Surrogate-model predictions

| Crystal | Method | Remark | Work of separation [J/m²] |
|---|---|---|---|
| rhombohedral RbLuSe2(0001)/cubic Na2S(111) interface | ML-estimated r2SCAN+rVV10 | - | 0.53 |
| tetragonal Nb5Si3(100)/C15 LuIr2(100) interface | ML-estimated r2SCAN+rVV10 | - | 4.72 |
| spinel MgSc2S4(110)/tetragonal ZnGeP2(110) interface | ML-estimated r2SCAN+rVV10 | - | 0.75 |
| Ti(0001) on Y-ended YB2(11−21) (aluminium diboride structure) | ML-estimated r2SCAN+rVV10 | this method has passed no lab check, and failed one on pairs that react | 2.62 |
| tetragonal Ba2SnO4(001)/cubic InSb(100) interface | ML-estimated r2SCAN+rVV10 | - | 0.55 |
| SrMoO4(001)–NiAl(110) interface | ML-estimated r2SCAN+rVV10 | this method failed a lab check: a work of adhesion's change between two substrates | 0.56 |
| I-4 Cu2ZnSnS4(001) on F-43m ZnS(100) | ML-estimated r2SCAN+rVV10 | - | 1.43 |
| cubic AlAs(110)/tetragonal InGaAs2(100) [zincblende (110)] interface | ML-estimated r2SCAN+rVV10 | - | 1.68 |
| A15 Nb3Au(110)/monoclinic Ta6S(10-1) interface | ML-estimated r2SCAN+rVV10 | - | 5.03 |
| Fddd Sc2Se3(001) on R-3 TiNb3O6(10-11) | ML-estimated r2SCAN+rVV10 | - | 1.16 |
| rhombohedral AgInO2(01-12)/half-Heusler YNiSb(110) interface | ML-estimated r2SCAN+rVV10 | - | 1.49 |
| orthorhombic V2C(111)/cubic HfC(100) interface | ML-estimated r2SCAN+rVV10 | - | 3.61 |
| tetragonal Cu2ZnSnSe4(001)/tetragonal BaTiO3(100) interface | ML-estimated r2SCAN+rVV10 | - | 1.07 |
| Ti(0001) on ReB2(11−20) (rhenium diboride structure) | ML-estimated r2SCAN+rVV10 | this method has passed no lab check, and failed one on pairs that react | 6.07 |
| hexagonal Cr2AlC(0001)/orthorhombic InGaN2(010) [wurtzite (10-10)] interface | ML-estimated r2SCAN+rVV10 | this method failed a lab check: work of separation | 3.15 |
| trigonal PtS2(0001)/orthorhombic Ca2Sn(001) interface | ML-estimated r2SCAN+rVV10 | - | 1.1 |
| cubic BAs(110)/hexagonal BaAgSb(0001) interface | ML-estimated r2SCAN+rVV10 | - | 0.59 |
| cubic MnSe(100)/rhombohedral Bi2Te2Se(0001) interface | ML-estimated r2SCAN+rVV10 | - | 0.39 |
| hexagonal NbSe2(0001)/tetragonal LuVO4(100) interface | ML-estimated r2SCAN+rVV10 | this method failed a lab check: work of separation | 0.4 |
| TiN(001)–La(001) interface | ML-estimated r2SCAN+rVV10 | this method has passed no lab check, and failed one on pairs that react | 1.56 |
| Cmcm YGe(010) on F-43m GaSb(110) | ML-estimated r2SCAN+rVV10 | this method failed a lab check: work of separation | 1.33 |
| I4/mmm In(101) on Pm-3m PbTiO3(100) | ML-estimated r2SCAN+rVV10 | this method failed a lab check: work of separation | 0.66 |
| L12 NbIr3(110)/fcc Pt(111) interface | ML-estimated r2SCAN+rVV10 | - | 4.88 |
| tetragonal Ni2B(211)/cubic YMg(110) interface | ML-estimated r2SCAN+rVV10 | - | 3.66 |